According to ML-DFT (r2SCAN), Sr2Pd6SnP (C2/m, #12) has an estimated band gap of 0.00 eV.
According to ML-HSE06 with spin-orbit coupling where it matters, over all directions, C24H32FeN2O10 (P-1, #2) (carriers: electrons) has an electron band mass of 5.2 m0.
According to ML-r2SCAN+rVV10, V3Sb2GeSi3 (P2_1/m, #11) has an estimated band gap of 0.00 eV.
According to ML-r2SCAN+rVV10 with HSE06 band edges, Ni(001) on CdF2(110) (fluorite structure) has an n-type Schottky barrier height of 0.55 eV.